Estimates, from a fitted model

Columns: ML-estimated IP [eV]; ML-estimated compression modulus [gigapascals]; ML-estimated enthalpy of formation [eV/atom]; ML-estimated total thermal conductivity [W/m·K]; ML-estimated static permittivity
KSb3Zn4 3.94 30.8 -0.23 2.31 19
Cs3Ce2I9 5.35 12.1 -1.77 0.463 7.0
AuI3 6.05 13.0 -0.06 0.71 8